Estimates, from a fitted model

Columns: ML-estimated total thermal conductivity [W m⁻¹ K⁻¹]; ML-estimated nanoindentation hardness [GPa]
AuNbV (No. 62) | 18.1 4.47
Cs$_6$Cd$_{0.7}$Ni$_{0.3}$O$_4$ | 0.59 1.44
Sm3NbFeAsO11 | 2.07 7.0
Rb4GeTe4 | 0.59 0.89
PtBr | 9.4 1.00
K$_2$YbFeF$_8$ | 1.85 2.84
SrHfP$_2$O$_8$ (No. 12) | 3.02 6.4
GdFe4Sb12 | 1.74 4.09
BaP | 1.77 2.78
Te$_{18}$O$_{49}$ (No. 10) | 12.9 8.4
CrTe6Tl9 | 0.472 1.04
Ca$_3$GaSb$_3$ (No. 14) | 1.48 2.79
GdNaW$_2$O$_8$ | 2.93 4.50
K$_3$Zn$_2$Br$_3$Cl$_4$ | 0.70 0.51
Nd$_{0.01}$Sm$_{0.99}$PO$_4$ | 4.08 6.8
Nd$_{0.196}$Gd$_{0.784}$Sb$_{0.81}$Te$_{1.21}$ | 6.5 2.22